Machine-learning estimates, not calculations

compound  space group  system  method  remark  result
monoclinic HfO2  P21/c  Sr substituting for Hf beside Li substituting for Hf  estimated HSE06  -  binding energy (attraction positive) for Li_Hf(-1) + Sr_Hf(0) → Li_Hf–Sr_Hf(-1) 1.85 eV
c-Si  -  antimony substitutional adjacent to the vanadium interstitial  ML-estimated HSE06  shallow levels aren't counted  transition level ε(2+/+) measured from the VBM 0.63 eV
SiC  -  vacancy-assisted Co on C sites (with V_C) in charge state +2, 4H  estimated r2SCAN  -  rate-limiting migration barrier 4.78 eV
β-Ga2O3  C2/m  complex of substitutional carbon on the oxygen sublattice and tantalum on the gallium site  ML-HSE06  -  binding energy (positive if they attract) (between neutral defects) 1.95 eV